compound, symmetry, system, functional, remark, ionization energy [eV]
ordered GeSe0.5S0.5, #1, (1 -1 0) facet, ML-r2SCAN, -, 5.14
Na2Si3O7, #62, (0 0 1) facet, ML-r2SCAN, -, 5.89
Na2PbO2, P-1, (010) surface, ML-r2SCAN, -, 4.29
ordered Mg0.75Zn0.25Ga2SnN4, #119, (1 0 0) facet, ML-r2SCAN, -, 5.24
BaTe2O6, #63, (1 1 0) facet, ML-r²SCAN+rVV10, -, 6.07
MoDyO4F, #14, (1 0 -2) facet, ML-r²SCAN+rVV10, 4f levels left out, 8.09
VY3O6, #36, (1 1 0) facet, ML-r2SCAN, -, 2.46
Cd3Hg2ZnF12, #25, (1 1 0) facet, ML-r²SCAN+rVV10, -, 8.12
KRbLa2Nb2O9, C2, (010) surface, ML-r2SCAN, -, 4.79
AlCs3Se3, #176, (11-20) facet, ML-r2SCAN, -, 3.41
CuKP2Se5, #14, (0 0 1) facet, ML-r²SCAN+rVV10, -, 5.06
Ba9C3N10, #176, (0001) facet, ML-r2SCAN, -, 2.06
LaAsO4, P2/c, (010) surface, ML-r²SCAN+rVV10, -, 7.37
Ba2HfSe4, I4/mmm, (100) surface, ML-r²SCAN+rVV10, -, 4.91
Hg2Ag2GeO5, #13, (1 0 0) facet, ML-r²SCAN+rVV10, -, 5.81
CdRaO2, #140, (1 0 0) facet, ML-r2SCAN, -, 4.44
TiZn2O4, #74, (1 0 1) facet, ML-r²SCAN+rVV10, -, 5.06
ZnRaTe2, #140, (1 0 1) facet, ML-r²SCAN+rVV10, -, 5.02
LiBiTe2, I41/amd, (100) surface, ML-r²SCAN+rVV10, -, 4.96
KCoHfS3, P21/m, (10-2) surface, ML-r2SCAN, -, 3.27
InBi15La16O48, #146, (10-10) facet, ML-r2SCAN, -, 4.76
MgCa4Ge2N6, C2/m, (11-2) surface, ML-r2SCAN, -, 3.62
LiWS2, P-1, (101) surface, ML-r2SCAN, -, 4.06
InMnYO5, #62, (0 1 1) facet, ML-r2SCAN, -, 5.76
AuNbCs2I5, #123, (1 0 2) facet, ML-r2SCAN, -, 4.40
SnYBO5, #15, (1 0 0) facet, ML-r2SCAN, -, 6.46
ScPb2SbO6, #205, (2 1 0) facet, ML-r2SCAN, -, 5.57
MnCr2F10, C2/c, (100) surface, ML-r²SCAN+rVV10, -, 8.20
CsGdBeTe3, Cmcm, (001) surface, ML-r2SCAN, -, 4.50
AlCu5Te4, #121, (1 0 2) facet, ML-r²SCAN+rVV10, -, 4.76
Al12Ni3Sn2CO24, P3m1, (11-20) surface, ML-r2SCAN, -, 4.93
zinc-blende AgBr, -, (1 1 0) facet, ML-r²SCAN+rVV10, -, 6.37